Surrogate-model predictions

alpha-Al2O3 (R-3c), Be on Al's site next to C on O's site
functional: surrogate HSE06
remark: shallow levels aren't counted
ε(+2/+1) − E_V: 3.08 eV

monoclinic HfO2, interstitial F next to interstitial Ni
functional: estimated HSE06
binding energy with the Fermi level at the host's own trapped hole's level: -0.55 eV

wurtzite GaN (P63mc), single Y atom replacing Ga adjacent to P substituting for Ga
functional: ML-predicted HSE06
defect-pair binding energy for P_Ga(+2) + Y_Ga(0) → P_Ga–Y_Ga(+2): 0.29 eV

α-quartz SiO2, As_O-C_Si pair
functional: ML-HSE06
binding energy (attraction positive) for As_O(0) + C_Si(0) → As_O–C_Si(0): 2.24 eV

SiC, vacancy-mediated Cd_Si (V_Si partner) in the -1 charge state, 3C
functional: ML-predicted r2SCAN
diffusion barrier: 4.3 eV

silicon, one Be atom in place of a host Si atom adjacent to Sn on the Si sublattice
functional: ML-estimated HSE06
remark: shallow levels aren't counted
-1/-2 ionization level above the VBM: 0.4 eV

WSe2 (P63/mmc), migration of interstitial Ni, bulk 2H, charge +1
functional: ML-estimated HSE06
diffusion barrier: 0.85 eV

hexagonal La2O3 (P-3m1), nearest-neighbour pair of a single Ti atom replacing La and substitutional C on the O site
functional: estimated HSE06
energy released by the reaction C_O(+4) + Ti_La(+1) → C_O–Ti_La(+5): 1.02 eV

NiSi2 (Fm-3m), I_Si bound to a nearest-neighbour Si vacancy, fluorite-type
functional: ML-estimated r2SCAN
migration barrier: 1.8 eV

InGaZnO4 (P2/m), nearest-neighbour configuration of W occupying one Ga site and an extra H atom between lattice sites, an ordered alloy
functional: estimated HSE06
binding energy (Fermi level at the valence band's top): -0.78 eV

quartz-type GeO2, nearest-neighbour configuration of Cl at an interstitial site and the Al-on-Ge substitution
functional: ML-predicted HSE06
remark: shallow levels aren't counted
energy of the +2/+1 transition above the valence band top: 0.01 eV

Ge-I, Pd_Ge-Cl_i pair
functional: surrogate HSE06
binding energy (positive if they attract) (Pd_Ge(-1) + Cl_i(0) → Pd_Ge–Cl_i(-1)): 1.24 eV

β-Si3N4, Ba_Si-Sn_Si pair
functional: estimated HSE06
binding energy (positive if they attract) (Ba_Si(+1) + Sn_Si(0) → Ba_Si–Sn_Si(+1)): 0.37 eV

HfZrO4 (Pc), Si_Zr substitutional defect immediately neighbouring the In_Zr substitutional defect, an ordered alloy
functional: ML-predicted HSE06
remark: shallow levels aren't counted
thermodynamic +2/+1 level above the valence band: 0.43 eV

tetragonal ZrO2, +2 state of mobile interstitial Fe
functional: surrogate r2SCAN
migration barrier: 2.24 eV

bixbyite In2O3, extra O atom between lattice sites paired with substitutional La on the In site at nearest-neighbour distance
functional: ML-predicted HSE06
binding energy for La_In(0) + O_i(0) → La_In–O_i(0): 0.51 eV

zinc-blende InP, B_In-Zn_In complex
functional: ML-HSE06
pair binding energy for a Fermi level at mid-gap: -0.05 eV

β-Ga2O3, Al occupying one Ga site in the first coordination shell of Sb on the Ga sublattice
functional: ML-predicted HSE06
binding energy (Fermi level at mid-gap): 0.03 eV

CuAu-I ordered InGaAs2 (P-4m2), La on Ga's site next to S on As's site, an ordered alloy
functional: surrogate HSE06
binding energy for all-neutral constituents: 0.32 eV

BAs (F-43m), interstitial H carrying total charge -1, zinc-blende
functional: ML-predicted HSE06
migration barrier: 1.04 eV

rock-salt MgO, As on Mg's site next to interstitial F
functional: surrogate HSE06
binding energy of the complex formed via As_Mg(+1) + F_i(-1) → As_Mg–F_i(0): 1.01 eV

diamond, S_i in charge state +1
functional: ML-predicted r2SCAN
migration barrier: 2.25 eV

bulk 2H-MoS2, nearest-neighbor pair of substitutional nitrogen on the sulfur sublattice and a Ca_Mo substitution
functional: surrogate HSE06
fixed-charge binding energy for Ca_Mo(-2) + N_S(-1) → Ca_Mo–N_S(-3): -0.55 eV

orthorhombic Si2N2O, copper on the silicon site next to fluorine in place of one nitrogen atom
functional: ML-estimated HSE06
pair binding energy (Cu_Si(-2) + F_N(+2) → Cu_Si–F_N(0)): 3.92 eV

wurtzite ZnO, nearest-neighbour pair of the Cr interstitial and Mg at a site normally held by Zn
functional: ML-predicted HSE06
remark: shallow levels aren't counted
+2/+1 thermodynamic level below the CBM: 1.06 eV

zinc-blende ZnSe (F-43m), complex of substitutional Re on the Zn sublattice and an extra, interstitial H atom
functional: surrogate HSE06
defect-pair binding energy for Re_Zn(+1) + H_i(+1) → Re_Zn–H_i(+2): -0.1 eV

rhombohedral YOF, Sb in interstitial configuration in the -1 charge state
functional: ML-predicted r2SCAN
long-range migration barrier: 1.25 eV

BN (F-43m), Co migration by the interstitial mechanism, zinc-blende, charge +1
functional: estimated r2SCAN
rate-limiting migration barrier: 0.93 eV

w-AlN, W at an Al site next to a Li_i interstitial
functional: estimated HSE06
binding energy associated with W_Al(+1) + Li_i(+1) → W_Al–Li_i(+2): -0.29 eV

cubic Y2O3 (Ia-3), vacancy on the O site beside C substituting for Y
functional: ML-estimated HSE06
binding energy (attraction positive) for C_Y(+1) + v_O(0) → C_Y–v_O(+1): 1.46 eV

rutile SnO2 (P42/mnm), C at a site normally held by Sn in the first coordination shell of C substituting for Sn
functional: surrogate HSE06
remark: shallow levels aren't counted
+3/+2 level below the conduction band minimum: 2.75 eV

HfSiO4 (I41/amd), Sr on Si's site next to a vacancy of Hf
functional: ML-HSE06
remark: shallow levels aren't counted
transition level above valence band (-4/-5): 3.53 eV